Estimates, from a fitted model

For each compound: ML-estimated atomic volume Ω [Å³]; ML-estimated Debye temperature [K]; ML-estimated thermal conductivity k [W/(m K)]; ML-estimated fusion temperature [K]
cubic Cu₃Rh (space group No. 221) | 12.28 330 66 1300
K2Al3F11 | 12.64 510 4.50 1100
triclinic Ho₂WSe₃O₁₂ (space group No. 2) | 13.35 310 1.42 1200
V₃As₂P₃Pb₃O₂₃ | 13.03 340 1.79 1100
PH3Si6O | 16.94 390 5.1 800
MgB₂Bi₂O₇ | 11.95 390 2.10 1300
MnCu₃Si₄O₁₂ | 11.85 480 4.16 1400
Ba₂MnZnBrF₇ | 16.51 280 1.08 1100
Gd0.98Ba0.01Tb0.01Al0.98Ga0.02O3 | 10.49 590 5.4 2200
VCoAl₂ | 13.19 580 24.6 1600
rhombohedral BiH₃(CO₂)₃ (space group No. 160) | 11.19 270 1.37 550
TaCo | 14.12 330 21.0 2000
Zn₄N₆O₁₉ | 11.96 280 1.85 580
KSmTe₂ | 36.3 180 1.81 1500
monoclinic SnAs₂S₄ (space group No. 12) | 23.4 210 1.41 710
Ti₇H₅Cl₂O₂Ta | 11.10 500 9.4 1500
CsGe₃ | 30.8 180 2.18 790
Ni₇B₄MoO₁₆ | 9.58 560 4.07 1600
CH4Br | 12.05 220 1.76 270
Sb₅S₄ | 25.8 200 0.99 840
CaSbClO₂ | 18.54 270 1.90 1200
Al₃CoAsO₃ | 12.36 540 5.3 1900
Pr₄Cr₂InGe₄ | 22.5 260 1.63 1600
NaYH₂S₂O₉ | 11.96 390 1.52 860
AlHSO₅ | 9.76 610 4.11 920
YRu₂ClO₄ | 13.57 350 4.96 1500
Cs₀.₂₄K₂.₇₆CrC₃N₃O₄ | 17.38 280 1.76 860
Eu₂Y₄Se₂Ge₂O₁₁ | 14.59 370 3.40 1900
W₃Au₄Ge₄ | 16.25 230 7.8 1300
Ba₂Bi₂S₃O₂ | 24.6 210 0.95 1300
TiCuO₂ | 11.59 470 3.20 1700
NaRb₃CaCl₆ | 30.3 210 0.82 930